Machine-learning estimates, not calculations

Q: What does ML-predicted r2SCAN+rVV10 give for a bcc W(111)/hexagonal Ho(10-10) junction?
A: The work of interfacial separation is 3.9 J m⁻².

Q: What does ML-predicted r2SCAN+rVV10 give for a tetragonal Ta₂Ni(110)/cubic LaS(100) junction?
A: The work of interfacial separation is 2.7 J m⁻².

Task: estimate the ML-predicted r2SCAN+rVV10 result for P63/mmc Zr(0001) on P63mc BeO(0001)A (remark: this method failed a lab check: work of separation).
Answer: work of interfacial separation 2.1 J m⁻²

Q: What does ML-predicted r2SCAN+rVV10 give for a rhombohedral Y₂C(0001)/orthorhombic ZrPtGe(101) junction?
A: The work of interfacial separation is 3 J m⁻².

Q: What does ML-predicted r2SCAN+rVV10 give for a C15 HfMo₂(100)/orthorhombic perovskite NaMgF₃(010) junction (remark: this method failed a lab check: work of separation)?
A: The work of interfacial separation is 1.3 J m⁻².

Q: What does ML-predicted r2SCAN+rVV10 give for I4/mmm ZrH2(101) on Pm-3m YPt3(110)?
A: The work of interfacial separation is 3.7 J m⁻².

Task: estimate the ML-predicted r2SCAN+rVV10 result for I4/mmm WSi2(001) on P213 RhSi(100).
Answer: work of interfacial separation 3.4 J m⁻²

Q: What does ML-predicted r2SCAN+rVV10 give for a cubic LaPd₃(111)/antifluorite K₂S(111) junction (remark: this method failed a lab check: work of separation)?
A: The work of interfacial separation is 0.6 J m⁻².

Q: What does ML-predicted r2SCAN+rVV10 give for a monoclinic ZrSe₃(001)/hexagonal CuScO₂(11-20) junction?
A: The work of interfacial separation is 0.5 J m⁻².

Task: estimate the ML-predicted r2SCAN+rVV10 result for I41md TaAs(001) on P21/m TaSe3(001).
Answer: work of interfacial separation 2.5 J m⁻²

Q: What does ML-predicted r2SCAN+rVV10 give for F-43m BP(110) on R-3m KLaO2(10-14)?
A: The work of interfacial separation is 0.6 J m⁻².

Task: estimate the ML-predicted r2SCAN+rVV10 result for a cubic SrHg(100)/orthorhombic SrN₆(011) junction (remark: this method failed a lab check: work of separation).
Answer: work of interfacial separation 0.7 J m⁻²

Task: estimate the ML-predicted r2SCAN+rVV10 result for a trigonal CaO₂H₂(0001)/tetragonal AuI(001) junction.
Answer: work of interfacial separation 0.2 J m⁻²

Task: estimate the ML-predicted r2SCAN+rVV10 result for I-42d CuAlS2(110) on R-3m KPrO2(10-14).
Answer: work of interfacial separation 0.8 J m⁻²

Q: What does ML-predicted r2SCAN+rVV10 give for Os(0001) on WO2(100) (tugarinovite structure) (remark: this method has passed no lab check, and failed one on pairs that react)?
A: The work of separation (WoS) is 2.3 J m⁻².

Q: What does ML-predicted r2SCAN+rVV10 give for P63/mmc Be(10-10) on Fm-3m Xe(111) (remark: this method failed a lab check: work of separation)?
A: The work of interfacial separation is 0.2 J m⁻².